Estimated by a model fitted to DFT

HfSiO4 (I41/amd), Cd on Hf's site next to Mn on Hf's site | estimated HSE06 (remark: shallow levels aren't counted) | transition level above valence band (+1/0): 0.66 eV
ferroelectric orthorhombic hafnia, sulfur dopant on an oxygen site neighboring a tin dopant on a hafnium site | estimated HSE06 | binding energy (positive if they attract) (S_O(+8) + Sn_Hf(0) → S_O–Sn_Hf(+8)): 0.24 eV
3C-SiC (F-43m), O on C's site next to Sb on C's site | ML-estimated HSE06 | binding energy (positive if they attract) (O_C(+2) + Sb_C(+1) → O_C–Sb_C(+3)): -0.62 eV
cubic yttria, nitrogen dopant on an oxygen site neighboring a tungsten dopant on an yttrium site | surrogate HSE06 (remark: shallow levels aren't counted) | transition level above valence band (+1/0): 3.53 eV
alpha-quartz SiO2 (P3221), Sc on Si's site next to interstitial H | ML-HSE06 | binding energy (positive if they attract) (Sc_Si(-1) + H_i(-1) → Sc_Si–H_i(-2)): -0.54 eV
zinc telluride (ZnTe), molybdenum dopant on a zinc site neighboring a scandium dopant on a zinc site | estimated HSE06 | binding energy (positive if they attract) (Mo_Zn(0) + Sc_Zn(-1) → Mo_Zn–Sc_Zn(-1)): 0.31 eV
A-type lanthana, sodium dopant on a lanthanum site neighboring iron in an interstitial position | ML-HSE06 (remark: shallow levels aren't counted) | transition level above valence band (-1/-2): 3.89 eV
wurtzite AlN (P63mc), As on N's site next to Mo on Al's site | ML-predicted HSE06 | binding energy (positive if they attract) (As_N(0) + Mo_Al(-2) → As_N–Mo_Al(-2)): 1.1 eV
c-boron arsenide, lanthanum dopant on a boron site neighboring a scandium dopant on a boron site | ML-HSE06 (remark: shallow levels aren't counted) | transition level above valence band (+1/0): 0.05 eV
anatase TiO2 (I41/amd), Mg on Ti's site next to interstitial Co | ML-predicted HSE06 | binding energy (positive if they attract) (Mg_Ti(0) + Co_i(+3) → Mg_Ti–Co_i(+3)): 0.54 eV
zinc(II) oxide (ZnO), aluminum dopant on a zinc site neighboring a zinc self-interstitial | estimated HSE06 | binding energy (positive if they attract) (Al_Zn(+1) + Zn_i(+2) + 2 e⁻ → Al_Zn–Zn_i(+1)): -0.68 eV
YF3 (Pnma), N migration by the interstitial mechanism, orthorhombic, charge -1 | estimated r2SCAN | migration barrier: 0.93 eV